Estimated by a model fitted to DFT

{"compound": "Ba2ZrO4 (001) on top of SnO2 (100)", "method": "ML-r²SCAN+rVV10", "separation work [J m⁻²]": 0.71}
{"compound": "Bi (01-15) on top of CoSn (0001)", "method": "ML-r²SCAN+rVV10", "separation work [J m⁻²]": 2}
{"compound": "Pt(111) on LiF(110) (rock salt structure)", "method": "ML-r²SCAN+rVV10", "remark": "this method failed a lab check: a work of adhesion's change between two substrates", "ideal work of separation (W_sep) [J m⁻²]": 0.62}
{"compound": "NbB2 (11-20) on top of IrO2 (100)", "method": "ML-r²SCAN+rVV10", "separation work [J m⁻²]": 3.59}
{"compound": "Rb2Se (111) on top of ZnF2 (100)", "method": "ML-r²SCAN+rVV10", "separation work [J m⁻²]": 0.32}
{"compound": "Cd (10-11) on top of Nb3Sn (100)", "method": "ML-r²SCAN+rVV10", "separation work [J m⁻²]": 2.5}
{"compound": "Ba (110) bonded to TiB (101)", "method": "ML-r²SCAN+rVV10", "remark": "this method has passed no lab check, and failed one on pairs that react", "ideal work of separation (W_sep) [J m⁻²]": 2}
{"compound": "Zr3O (0001) on top of Si2N2O (100)", "method": "ML-r²SCAN+rVV10", "remark": "this method failed a lab check: work of separation", "separation work [J m⁻²]": 4.02}
{"compound": "NaBr (110) on top of LaCuOS (102)", "method": "ML-r²SCAN+rVV10", "separation work [J m⁻²]": 0.63}
{"compound": "Pt (100) on top of TaNi2 (001)", "method": "ML-r²SCAN+rVV10", "separation work [J m⁻²]": 5.1}
{"compound": "Fm-3m PbSe(100) on Pnma ThS2(001)", "method": "ML-r²SCAN+rVV10", "separation work [J m⁻²]": 0.69}
{"compound": "BaSiF6 (10-10) on top of CsPbF3 (100)", "method": "ML-r²SCAN+rVV10", "separation work [J m⁻²]": 0.38}
{"compound": "NiSb (10-11) on top of Li2Te (110)", "method": "ML-r²SCAN+rVV10", "remark": "this method failed a lab check: work of separation", "separation work [J m⁻²]": 0.85}
{"compound": "SrSn (001) on top of ZrSi2 (010)", "method": "ML-r²SCAN+rVV10", "separation work [J m⁻²]": 1.64}
{"compound": "Zr2InN (0001) on top of CuAlTe2 (110)", "method": "ML-r²SCAN+rVV10", "remark": "this method failed a lab check: work of separation", "separation work [J m⁻²]": 2.34}
{"compound": "Bi (0001) bonded to tetragonal zirconia-type HfO2 (101)", "method": "ML-r²SCAN+rVV10", "remark": "this method failed a lab check: a work of adhesion's change between two substrates", "ideal work of separation (W_sep) [J m⁻²]": 0.34}